Estimates for ideal, clean interfaces

Compound	Functional	Interfacial work of separation [J m⁻²]
Pm-3m SrTl(100) on Imm2 Cu2SnTe3(010)	surrogate r2SCAN+rVV10	1.78